Learned estimates of DFT results for materials that may not exist (not simulated directly).

According to ML-HSE06, Cs2MgGe4 (space group F-43m) has an estimated band gap of 1.59 eV.
At the ML-r2SCAN level, SnZr4S8 (space group R-3m) shows a modulus of rigidity of 29.4 GPa.
At the ML-r2SCAN level, the (Cu_Ni + Ni_Cu) defect complex in MnGa8Cu7Ni43 (space group P63mc) (charge: 0) shows an E_f (close antisite pair) of -0.27 eV.
At the ML-r2SCAN level, AgHgBr3 (space group R3c) shows a heat of formation of -0.46 eV atom⁻¹.